{"formula": "amorphous silicon zirconium oxide (Si0.52Zr0.48O2)", "xc": "ML-r2SCAN+rVV10", "remark": "a learned potential made the glass", "mean bond length [Å]": 1.904}
{"formula": "InAlNb2O8", "sg": "C2/m, monoclinic", "xc": "ML-r²SCAN", "energy of formation including the spin-orbit interaction [eV per atom]": -2.74}
{"formula": "Ca4Ta2O9", "sg": "P-3c1, trigonal", "xc": "ML-r²SCAN", "m*_DOS (electrons) [m_0]": 3.3}
{"formula": "LaIrZnGe2", "sg": "I-4m2, tetragonal", "xc": "ML-r²SCAN", "interband ε2 at 5 eV": 10.4}